Properties predicted by machine learning for materials that may not exist (not first-principles results).

With ML-r2SCAN+rVV10, we obtain for rhombohedral Al2O3(01-12) on a Ba3MgNb2O9(01-11) substrate an interfacial dipole of 0.90 eV.
Calculations on Ba3P14(010) on an OsSi(100) substrate with ML-r2SCAN+rVV10 yield an interfacial dipole of -0.46 eV.
With ML-r2SCAN+rVV10, we obtain for tetragonal YSi2(103) on a hexagonal BN(0001) substrate an interfacial dipole of 0.54 eV.
With ML-r2SCAN+rVV10, we obtain for YF3(111) on a Sr2SnS4(100) substrate, fit 2 an interfacial dipole of 0.54 eV.
Calculations on BaPd(010) on a GaAs(100) substrate with ML-r2SCAN+rVV10 yield an interfacial dipole of -2.52 eV.
Calculations on hexagonal CdS(10-10) on a Ca4Sb2O(001) substrate with ML-r2SCAN+rVV10 yield an interfacial dipole of 1.16 eV.
Calculations on Ti2AlN(0001) on a Ba3In2O6(001) substrate with ML-r2SCAN+rVV10 yield an interfacial dipole of 2.33 eV.
With ML-r2SCAN+rVV10, we obtain for Bi2Se3O10(100) on a Ca2Sn(001) substrate an interfacial dipole of 2.40 eV.